# Predictions of a model fitted to DFT (not first-principles results)

| formula | method | remark | electron barrier [eV] |
|---|---|---|---|
| film of Zr<sub>2</sub>Cu on zinc sulfide (001) | ML-r2SCAN with HSE06 band edges | this method failed a lab check | 0.96 |
| Mo2N on InGaAs2(001) | ML-r2SCAN with HSE06 band edges | this method failed a lab check | -0.10 |
| film of osmium diboride on silicon(100) | ML-r2SCAN with HSE06 band edges | this method failed a lab check | 0.55 |
| Cr on Ge(111) | ML-r2SCAN with HSE06 band edges | this method failed a lab check | 0.55 |